| formula | space group | system | functional | ΔEf [eV] |
|---|---|---|---|---|
| CuGeSe3 | R-3 | V_Se^{×} center, Se-rich chemical potentials | ML-r2SCAN meta-GGA | 1.07 |